Machine-learning estimates, not calculations

crystal  symmetry  system  method  remark  result
monoclinic HfO2  -  Fe substituting for Hf paired with Y at a Hf site  ML-HSE06  -  reaction energy gain for Fe_Hf(+1) + Y_Hf(-1) → Fe_Hf–Y_Hf(0) 0.46 eV
theta-Al2O3  -  Ca substituting for Al and F at a site normally held by O side by side  estimated HSE06  shallow levels aren't counted  transition level below conduction band (0/-2) 0.18 eV
3C-SiC  -  Al_C substitution next to gold on the silicon site  estimated HSE06  -  reaction energy gain for Al_C(0) + Au_Si(-1) → Al_C–Au_Si(-1) 2.09 eV
diamond cubic Si  Fd-3m  Cl_i defect paired with interstitial Cr at nearest-neighbour distance  estimated HSE06  -  fixed-charge binding energy (q = 0) 1.07 eV